Surrogate-model predictions

## Nb$_3$Au (100)/Pd$_7$Se$_4$ (010) interface
ML-r2SCAN+rVV10 results
interface separation energy: 4 J m⁻²

## CrGeTe$_3$ (0001)/hexagonal BN (0001) interface
ML-r2SCAN+rVV10 results
interface separation energy: 0.3 J m⁻²